Within ML-r2SCAN, the RhGa/F-terminated diamond (110) metal-semiconductor junction is found to have an energy per unit interface area of -3.58 J m⁻².